Estimates from a network trained on simulations for materials that may not exist (not first-principles results):

We ran ML-r2SCAN+rVV10 on SnMg5Cl12 [C2/m, monoclinic] and found that its hole mass is 3.15 m_e.
When Li6Sc4SiAg2S12 [Pban, orthorhombic] is calculated with ML-r2SCAN+rVV10, the hole mass is 1.07 m_e.
When Ba5Fe4MoO15 [Pc] is calculated with ML-r2SCAN+U, the hole mass is 1.75 m_e.
We ran ML-r²SCAN on Sc2PdBaO6 [I-4, tetragonal] and found that its hole mass is 4.0 m_e.
When VLiSiO4 [P4_122, tetragonal] is calculated with ML-r2SCAN+U, the hole mass is 10.2 m_e.
When C18H12CuKN2O2 [P-1, triclinic] is calculated with ML-r2SCAN+rVV10, the hole mass is 12.7 m_e.
When Ag2ZnGeTe2Se2 [C2] is calculated with ML-r2SCAN+rVV10, the hole mass is 0.53 m_e.
When C19H18FPO [Fmm2] is calculated with ML-r2SCAN+rVV10, the hole mass is 9.1 m_e.